ML-r²SCAN and HSE06 gives cubic MnRh2Se4 in Fd-3m, cubic a static dielectric constant of 13.

ML-r²SCAN gives the (20-1) face of monoclinic W5Zr3N2 in C2/m, monoclinic a surface energy of 2.7 J/m².

ML-r²SCAN with HSE06 band edges gives Cr_Nb in Aurivillius-phase SrBi2Nb2O9 in Cmc2_1, orthorhombic (remark: further charges may be stable) a transition level above valence band (+1/0) of 1.5 eV.

ML-r²SCAN+rVV10 predicts that amorphous B53Si37Li10 oxide (remark: a learned potential made the glass) has a Young's modulus of 41 GPa.

ML-r²SCAN+rVV10 predicts that the (100) face of orthorhombic ClO2F in P2_12_12_1, orthorhombic (from the bulk band edges) has an ionization potential of 8.4 eV.

ML-r²SCAN predicts that Na3Cu2SbO6 in C2/m has a hole mass of 9 m_e.

ML-r²SCAN gives the (11-20) face of rhombohedral Zr2NiGa3 in R-3m, rhombohedral a surface energy of 1.7 J/m².

ML-r²SCAN+rVV10 with HSE06 band edges predicts that the Ag(110)/1L-antimonene junction (remark: this method failed a lab check) has an electron barrier of 0.6 eV.

ML-r²SCAN predicts that the Sb impurity in Ta at T = 600 K has a free energy of segregation to grain boundaries of -0.7 eV.

ML-r²SCAN predicts that orthorhombic Ag6Au5Pd in Immm, orthorhombic has a predicted band gap of 0.0 eV.

ML-r²SCAN gives orthorhombic BaRhAgH6 in Pnma, orthorhombic a hole mass of 1.1 m_e.

ML-r²SCAN predicts that a pair of F_B and B_F antisite defects in rhombohedral KBe2(BO3)F2 in R32, rhombohedral (charge: 0) has an energy to exchange two nearby atoms of 7.3 eV.